Values estimated by a neural network for possibly hypothetical materials (not calculations)

Al1 Rb2 Se2 Sm1 Te3 Zn1 (space group Pc) by ML-r2SCAN+rVV10 -> phonon free energy at 1000 K -504 meV per atom
HoNiGe (space group P4mm) by ML-DFT (r2SCAN) -> phonon free energy at 1000 K -428 meV per atom
Lu1 Ni3 O15 Sr4 Ta2 (space group Pm-3m) by ML-r2SCAN+U -> phonon free energy at 1000 K -261 meV per atom
Cr3B7O13Mn (space group F-43c) by ML-r2SCAN+U -> phonon free energy at 1000 K -77 meV per atom